Estimated by a model fitted to DFT

crystal	theory	remark	result
cubic CsBr(100) on an orthorhombic Zn₂SnO₄(001) [spinel (100)] substrate	surrogate r²SCAN+rVV10	-	interface separation energy 0.5 J m-2
orthorhombic CoGe₂(110) on a tetragonal BaNb₄O₆(100) substrate	surrogate r²SCAN+rVV10	-	interface separation energy 2.7 J m-2
L12 NbRh₃(110) on a cubic Ir(100) substrate	surrogate r²SCAN+rVV10	-	interface separation energy 5.8 J m-2
I4/mmm WSi2(001) on Cmcm YSi(111)	surrogate r²SCAN+rVV10	-	interface separation energy 2.4 J m-2
B2 ErMg(110) on a zinc-blende AlSb(110) substrate	surrogate r²SCAN+rVV10	this method failed a lab check: work of separation	interface separation energy 1.8 J m-2
cubic ScS(100) on a cubic InP(100) substrate	surrogate r²SCAN+rVV10	this method failed a lab check: work of separation	interface separation energy 0.9 J m-2
tetragonal CuAl₂(101) on a tetragonal Hf₅Te₄(110) substrate	surrogate r²SCAN+rVV10	-	interface separation energy 1.3 J m-2
cubic Rb₂TeCl₆(111) on a trigonal CaI₂(0001) substrate	surrogate r²SCAN+rVV10	-	interface separation energy 0.2 J m-2
cubic ScNiBi(110) on a tetragonal BaHI(001) substrate	surrogate r²SCAN+rVV10	-	interface separation energy 0.3 J m-2
Pt(111) on C49-type TiSi₂(111)	surrogate r²SCAN+rVV10	this method has passed no lab check, and failed one on pairs that react	work of interfacial separation per unit area 4.2 J m-2
P-43m Cu3NbS4(100) on I41/amd TiO2(112)	surrogate r²SCAN+rVV10	-	interface separation energy 0.5 J m-2
Ru(0001) on Al₂SiO₅(101)	surrogate r²SCAN+rVV10	this method failed a lab check: a work of adhesion's change between two substrates	work of interfacial separation per unit area 1.1 J m-2